| Crystal | Functional | Remark | VBO (film − the substrate) [eV] |
|---|---|---|---|
| P3121 BeF2(10-11) on I41/amd HfSiO4(101) | ML-r²SCAN+rVV10 with HSE06 band edges | - | -3.6 |
| film of ScF₃(110) (Pm3̄m) on BaMoO₄(001) (I4₁/a) | ML-r²SCAN+rVV10 with HSE06 band edges | - | -2.2 |
| F-43m BN(100) on Fm-3m BaSe(100), fit 2 | ML-r²SCAN+rVV10 with HSE06 band edges | - | -0.4 |
| film of NdAlO₃(011̄2) (R3̄c) on AlInP₂(112) (P4̄m2) [zincblende (110)] | ML-r²SCAN+rVV10 with HSE06 band edges | 4f levels left out | -2.1 |
| film of ZrO₂(110) (Fm3̄m) on AlGaAs₂(112) (P4̄m2) [zincblende (110)] | ML-r²SCAN+rVV10 with HSE06 band edges | - | -3.6 |
| film of InGaZnO₄(112̄0) (R3m) on CuGaSe₂(110) (I4̄2d) | ML-r²SCAN+rVV10 with HSE06 band edges | - | -2.2 |
| C2/c Ta2O5(110) on Immm Na2PtO2(010), fit 2 | ML-r²SCAN+rVV10 with HSE06 band edges | - | -2.3 |
| film of LaSF(001) (P4/nmm) on SrO(100) (Fm3̄m) | ML-r²SCAN+rVV10 with HSE06 band edges | - | -1.3 |
| film of HfO₂(001) (Pbca) on Bi₁₂GeO₂₀(110) (I23) | ML-r²SCAN+rVV10 with HSE06 band edges | - | -1.3 |
| film of AlP(110) (F4̄3m) on BaAgP(101̄2) (P6₃/mmc) | ML-r²SCAN+rVV10 with HSE06 band edges | - | -1.3 |
| film of BaTe(100) (Fm3̄m) on Na₂PtO₂(010) (Immm) | ML-r²SCAN+rVV10 with HSE06 band edges | - | 0.4 |
| film of MgCl₂(0001) (P3̄m1) on CsS(011) (Immm) | ML-r²SCAN+rVV10 with HSE06 band edges | - | -5.5 |